{"compound": "CdTe0.8125Se0.1875/Zn0.1875Mg0.8125Se0.125Te0.875 on a (001) CdTe substrate", "method": "ML-HSE06 + SOC", "remark": "this method failed a lab check", "CBO (Zn0.1875Mg0.8125Se0.125Te0.875 relative to CdSe0.1875Te0.8125) [eV]": 0.9}
{"compound": "GaSb0.4375As0.5625/Al0.375In0.625As on a (001) GaAs substrate", "method": "ML-HSE06 + SOC", "remark": "this method failed a lab check", "CBO (In0.625Al0.375As relative to GaAs0.5625Sb0.4375) [eV]": -0.2}
{"compound": "In0.625Al0.25Ga0.125As/AlAs on a (001) In0.05Ga0.95As substrate", "method": "ML-HSE06 + SOC", "remark": "this method failed a lab check", "CBO (AlAs relative to In0.625Al0.25Ga0.125As) [eV]": 0.4}
{"compound": "In0.1875Al0.125Ga0.6875As0.75P0.25/InP on GaAs(001)", "method": "ML-HSE06 + SOC", "remark": "this method failed a lab check", "CBO (InP relative to In0.1875Al0.125Ga0.6875As0.75P0.25) [eV]": -0.2}
{"compound": "CdTe/Cd0.875Mg0.125Se0.375Te0.625 on a (110) CdTe substrate", "method": "ML-HSE06 + SOC", "remark": "this method failed a lab check", "CBO (Cd0.875Mg0.125Se0.375Te0.625 relative to CdTe) [eV]": -0.3}
{"compound": "Ga0.6875In0.3125As/InP on a (001) In0.375Ga0.625As substrate", "method": "ML-HSE06 + SOC", "remark": "this method failed a lab check", "CBO (InP relative to In0.3125Ga0.6875As) [eV]": 0.2}
{"compound": "CdSe/Ga0.375Al0.625Sb on a (001) Zn0.125Cd0.875Se substrate", "method": "ML-HSE06 + SOC", "remark": "this method failed a lab check", "CBO (Al0.625Ga0.375Sb relative to CdSe) [eV]": 1.2}
{"compound": "MgSe0.375S0.625/GaSb0.5As0.5 on a (001) InP substrate", "method": "ML-HSE06 + SOC", "remark": "this method failed a lab check", "CBO (GaAs0.5Sb0.5 relative to MgS0.625Se0.375) [eV]": -0.6}
{"compound": "InSb/Ga0.125In0.875P on a (001) InP substrate", "method": "ML-HSE06 + SOC", "remark": "this method failed a lab check", "CBO (In0.875Ga0.125P relative to InSb) [eV]": 0.0}
{"compound": "CdSe/In0.0625Al0.9375As0.125Sb0.875 on a (001) InAs substrate", "method": "ML-HSE06 + SOC", "remark": "this method failed a lab check", "CBO (In0.0625Al0.9375As0.125Sb0.875 relative to CdSe) [eV]": 1.2}
{"compound": "Al0.375Ga0.625As0.625P0.375/Al0.75In0.25As on a (110) In0.34Al0.66As substrate", "method": "ML-HSE06 + SOC", "remark": "this method failed a lab check", "CBO (In0.25Al0.75As relative to Al0.375Ga0.625As0.625P0.375) [eV]": 0.3}
{"compound": "In0.625Al0.375As/In0.25Al0.75As on InAs(001)", "method": "ML-HSE06 + SOC", "remark": "this method failed a lab check", "CBO (In0.25Al0.75As relative to In0.625Al0.375As) [eV]": 0.5}
{"compound": "In0.75Ga0.25As/InSb on InP(001)", "method": "ML-HSE06 + SOC", "remark": "this method failed a lab check", "CBO (InSb relative to In0.75Ga0.25As) [eV]": 0.5}
{"compound": "ZnO/Ga0.8125Al0.1875N on a (0001) GaN substrate", "method": "ML-HSE06 + SOC", "remark": "this method failed a lab check", "CBO (Al0.1875Ga0.8125N relative to ZnO) [eV]": 0.6}
{"compound": "Ga0.5In0.5As/AlAs on a (001) InP substrate", "method": "ML-HSE06 + SOC", "remark": "this method failed a lab check", "CBO (AlAs relative to In0.5Ga0.5As) [eV]": 0.6}
{"compound": "In0.6875Ga0.3125As0.1875P0.8125/In0.0625Al0.25Ga0.6875As on a (001) GaAs substrate", "method": "ML-HSE06 + SOC", "remark": "this method failed a lab check", "CBO (In0.0625Al0.25Ga0.6875As relative to In0.6875Ga0.3125As0.1875P0.8125) [eV]": 0.3}
{"compound": "InSb/Ga0.4375Al0.5625Sb on a (001) GaSb substrate", "method": "ML-HSE06 + SOC", "remark": "this method failed a lab check", "CBO (Al0.5625Ga0.4375Sb relative to InSb) [eV]": 0.6}
{"compound": "In0.3125Ga0.6875As0.3125Sb0.6875/In0.9375Ga0.0625As0.9375Sb0.0625 on a (001) InP substrate", "method": "ML-HSE06 + SOC", "remark": "this method failed a lab check", "CBO (In0.9375Ga0.0625As0.9375Sb0.0625 relative to In0.3125Ga0.6875As0.3125Sb0.6875) [eV]": -0.6}
{"compound": "CdS/Ga0.0625In0.9375P on a (001) InP substrate", "method": "ML-HSE06 + SOC", "remark": "this method failed a lab check", "CBO (In0.9375Ga0.0625P relative to CdS) [eV]": 0.2}
{"compound": "Hg0.1875Mg0.8125S0.75Te0.25/In0.1875Al0.8125As0.6875Sb0.3125 on a (001) InP substrate", "method": "ML-HSE06 + SOC", "remark": "this method failed a lab check", "CBO (In0.1875Al0.8125As0.6875Sb0.3125 relative to Hg0.1875Mg0.8125S0.75Te0.25) [eV]": 0.6}
{"compound": "Ge0.9375Si0.0625/Ge0.53125Si0.46875 on a (001) Ge0.96875Sn0.03125 substrate", "method": "ML-HSE06 + SOC", "remark": "this method failed a lab check", "CBO (Si0.46875Ge0.53125 relative to Si0.0625Ge0.9375) [eV]": -0.3}
{"compound": "Ge0.78125Si0.21875/Si0.875Ge0.03125Sn0.09375 on a (001) GaAs substrate", "method": "ML-HSE06 + SOC", "remark": "this method failed a lab check", "CBO (Si0.875Ge0.03125Sn0.09375 relative to Si0.21875Ge0.78125) [eV]": -0.5}
{"compound": "Hg0.3125Zn0.1875Mg0.5S0.4375Se0.3125Te0.25/In0.375Al0.3125Ga0.3125As0.875Sb0.125 on a (001) In0.375Ga0.625As substrate", "method": "ML-HSE06 + SOC", "remark": "this method failed a lab check", "CBO (In0.375Al0.3125Ga0.3125As0.875Sb0.125 relative to Hg0.3125Zn0.1875Mg0.5S0.4375Se0.3125Te0.25) [eV]": 0.2}
{"compound": "Ga0.1875Al0.8125Sb/Ga0.875In0.125P on a (001) GaSb substrate", "method": "ML-HSE06 + SOC", "remark": "this method failed a lab check", "CBO (In0.125Ga0.875P relative to Al0.8125Ga0.1875Sb) [eV]": -1.0}
{"compound": "AlP0.125As0.875/Si on a (001) Si0.90625Ge0.09375 substrate", "method": "ML-HSE06 + SOC", "remark": "this method failed a lab check", "CBO (Si relative to AlAs0.875P0.125) [eV]": -0.2}
{"compound": "Ga0.3125In0.6875As/In0.625Ga0.375As0.1875P0.8125 on a (110) InP substrate", "method": "ML-HSE06 + SOC", "remark": "this method failed a lab check", "CBO (In0.625Ga0.375As0.1875P0.8125 relative to In0.6875Ga0.3125As) [eV]": 0.3}
{"compound": "Al0.3125In0.6875As/Al0.375In0.625P on a (001) In0.25Al0.75As substrate", "method": "ML-HSE06 + SOC", "remark": "this method failed a lab check", "CBO (In0.625Al0.375P relative to In0.6875Al0.3125As) [eV]": 0.5}
{"compound": "InAs/In0.5625Ga0.4375As0.125P0.5625Sb0.3125 on In0.125Al0.875Sb(001)", "method": "ML-HSE06 + SOC", "remark": "this method failed a lab check", "CBO (In0.5625Ga0.4375As0.125P0.5625Sb0.3125 relative to InAs) [eV]": 0.4}
{"compound": "Al0.6875Ga0.3125As0.5625P0.4375/In0.1875Al0.1875Ga0.625P on a (001) GaP substrate", "method": "ML-HSE06 + SOC", "remark": "this method failed a lab check", "CBO (In0.1875Al0.1875Ga0.625P relative to Al0.6875Ga0.3125As0.5625P0.4375) [eV]": 0.2}
{"compound": "Ga0.375Al0.625As/AlSb0.5As0.5 on a (001) Zn0.625Cd0.375Se substrate", "method": "ML-HSE06 + SOC", "remark": "this method failed a lab check", "CBO (AlAs0.5Sb0.5 relative to Al0.625Ga0.375As) [eV]": 0.0}
{"compound": "In0.625Ga0.375As/In0.125Al0.875As0.8125Sb0.1875 on Si0.25Ge0.75(001)", "method": "ML-HSE06 + SOC", "remark": "this method failed a lab check", "CBO (In0.125Al0.875As0.8125Sb0.1875 relative to In0.625Ga0.375As) [eV]": 0.6}
{"compound": "Al0.3125Ga0.6875As0.4375Sb0.5625/Al0.5625Ga0.4375As0.4375Sb0.5625 on a (001) InP substrate", "method": "ML-HSE06 + SOC", "remark": "this method failed a lab check", "CBO (Al0.5625Ga0.4375As0.4375Sb0.5625 relative to Al0.3125Ga0.6875As0.4375Sb0.5625) [eV]": 0.2}